{"formula": "Au3Si deposited on amorphous HfO2", "xc": "ML-r²SCAN", "remark": "a learned potential made the glass; this method failed a lab check", "effective workfunction Φ_eff [eV]": 4.25}
{"formula": "Pd3Mo deposited on amorphous HfSiO4", "xc": "ML-r²SCAN", "remark": "a learned potential made the glass; this method failed a lab check", "effective workfunction Φ_eff [eV]": 4.75}
{"formula": "crystalline Zr3Ta deposited on amorphous ZrO2", "xc": "ML-r²SCAN", "remark": "a learned potential made the glass; this method failed a lab check", "effective workfunction Φ_eff [eV]": 3.61}
{"formula": "Sc3Bi deposited on amorphous HfO2, interfacial oxygen 2 nm⁻²", "xc": "ML-r²SCAN", "remark": "a learned potential made the glass; this method failed a lab check", "effective workfunction Φ_eff [eV]": 3.35}
{"formula": "largely disordered Os3Ca deposited on amorphous ZrO2", "xc": "ML-r²SCAN", "remark": "a learned potential made the glass; this method failed a lab check", "effective workfunction Φ_eff [eV]": 3.73}
{"formula": "largely disordered TiTl on amorphous HfO2 with 2 O/nm² between them", "xc": "ML-r²SCAN", "remark": "a learned potential made the glass; this method failed a lab check", "effective workfunction Φ_eff [eV]": 3.74}
{"formula": "Tc3Ni deposited on amorphous ZrO2, interfacial oxygen 4.5 nm⁻²", "xc": "ML-r²SCAN", "remark": "a learned potential made the glass; this method failed a lab check", "effective workfunction Φ_eff [eV]": 4.66}
{"formula": "crystalline W3Ir deposited on amorphous Al2O3", "xc": "ML-r²SCAN", "remark": "a learned potential made the glass; this method failed a lab check", "effective workfunction Φ_eff [eV]": 4.62}
{"formula": "PbTa deposited on amorphous Al2O3, interfacial oxygen 2 nm⁻²", "xc": "ML-r²SCAN", "remark": "a learned potential made the glass; this method failed a lab check", "effective workfunction Φ_eff [eV]": 4.40}
{"formula": "Al3Ir deposited on amorphous ZrO2", "xc": "ML-r²SCAN", "remark": "a learned potential made the glass; this method failed a lab check", "effective workfunction Φ_eff [eV]": 3.65}
{"formula": "Ti3Nb on amorphous ZrO2 with 7 O/nm² between them", "xc": "ML-r²SCAN", "remark": "a learned potential made the glass; this method failed a lab check", "effective workfunction Φ_eff [eV]": 3.71}
{"formula": "MoOs on amorphous ZrO2 with 2 O/nm² between them", "xc": "ML-r²SCAN", "remark": "a learned potential made the glass; this method failed a lab check", "effective workfunction Φ_eff [eV]": 4.31}